Estimates for ideal, clean interfaces

With ML-r²SCAN+rVV10, we obtain for P-3m1 Ta2C(0001) on P-62m TaN(11-20) a W_sep of 4.7 J m-2.
Calculations on trigonal Ti2O (10-10)/monoclinic Ni3Sn4 (001) with ML-r²SCAN+rVV10 yield a W_sep of 3.7 J m-2.
With ML-r²SCAN+rVV10, we obtain for an Os (0001)/RhSi (110) stack (remark: this method has passed no lab check, and failed one on pairs that react) a W_sep of 3.9 J m-2.
With ML-r²SCAN+rVV10, we obtain for orthorhombic YGe3 (010)/cubic GaP (100) (remark: this method failed a lab check: work of separation) a W_sep of 2.5 J m-2.
Calculations on fcc Au (100)/zircon-type TbVO4 (110) with ML-r²SCAN+rVV10 (remark: this method failed a lab check: work of separation) yield a W_sep of 0.6 J m-2.
Calculations on tetragonal Sn (110)/rhombohedral Sb2TeSe2 (0001) with ML-r²SCAN+rVV10 (remark: this method failed a lab check: work of separation) yield a W_sep of 0.4 J m-2.
Calculations on tetragonal V3B2 (110)/tetragonal HfH2 (101) with ML-r²SCAN+rVV10 yield a W_sep of 3.6 J m-2.
With ML-r²SCAN+rVV10, we obtain for R-3m Bi2Te2S(0001) on R-3m Ge4As2Te7(0001) a W_sep of 0.3 J m-2.
With ML-r²SCAN+rVV10, we obtain for cubic NiAl (110)/rhombohedral Al4C3 (0001) (remark: this method failed a lab check: work of separation) a W_sep of 1.3 J m-2.
With ML-r²SCAN+rVV10, we obtain for half-Heusler YPtSb (110)/orthorhombic PtO2 (100) a W_sep of 3.6 J m-2.
Calculations on pyrite-type PdSb2 (111)/cubic Na2S (111) with ML-r²SCAN+rVV10 (remark: this method failed a lab check: work of separation) yield a W_sep of 1.1 J m-2.
With ML-r²SCAN+rVV10, we obtain for tetragonal BaTiO3 (110)/perovskite YScO3 (100) a W_sep of 2.7 J m-2.
With ML-r²SCAN+rVV10, we obtain for I4/mmm WSi2(001) on Ccce AuSn4(110) a W_sep of 1.6 J m-2.
Calculations on tetragonal CuMnAs (001)/monoclinic GaTe (20-1) with ML-r²SCAN+rVV10 (remark: this method failed a lab check: work of separation) yield a W_sep of 0.7 J m-2.
With ML-r²SCAN+rVV10, we obtain for Pm-3n Nb3Au(111) on Fm-3m Rb2SnCl6(111) (remark: this method failed a lab check: work of separation) a W_sep of 1.8 J m-2.
Calculations on a Na (110)/α-cristobalite-type SiO2 (101) stack with ML-r²SCAN+rVV10 (remark: this method failed a lab check: a work of adhesion's change between two substrates) yield a W_sep of 0.3 J m-2.
Calculations on cubic TiIr3 (100)/cubic Ti2C (100) with ML-r²SCAN+rVV10 yield a W_sep of 5 J m-2.
Calculations on cubic TmAu (110)/cubic BaSnO3 (100) with ML-r²SCAN+rVV10 (remark: this method failed a lab check: work of separation) yield a W_sep of 2.9 J m-2.
Calculations on hexagonal BeO (0001)B/rhombohedral KLaTe2 (0001) with ML-r²SCAN+rVV10 yield a W_sep of 0.4 J m-2.
Calculations on L12 VIr3 (111)/hexagonal YB2 (10-11) with ML-r²SCAN+rVV10 yield a W_sep of 4.1 J m-2.
With ML-r²SCAN+rVV10, we obtain for cubic PbTiO3 (100)/trigonal SnSe2 (0001) a W_sep of 0.5 J m-2.
With ML-r²SCAN+rVV10, we obtain for orthorhombic NiGe (011)/CaCu5-type ThIr5 (10-10) a W_sep of 3.8 J m-2.
With ML-r²SCAN+rVV10, we obtain for tetragonal SrGa4 (112)/cubic BaZrO3 (100) (remark: this method failed a lab check: work of separation) a W_sep of 1.1 J m-2.
With ML-r²SCAN+rVV10, we obtain for orthorhombic CoGe2 (110)/tetragonal InPS4 (100) (remark: this method failed a lab check: work of separation) a W_sep of 1.1 J m-2.